According to ML-r2SCAN + spin-orbit coupling, tetragonal lanthanum fluoroselenide (LaSeF) (space group P4/nmm) has a valence-band spin-splitting constant of 0.0000 eV Å.